orthorhombic Y2PdAl4Ge2 (No. 31); ML-r²SCAN; elastic constant (C66) 59.7 GPa
Mn3Pd2Zn (C2/m); ML-r²SCAN; cohesive energy with spin-orbit coupling 3.64 eV/atom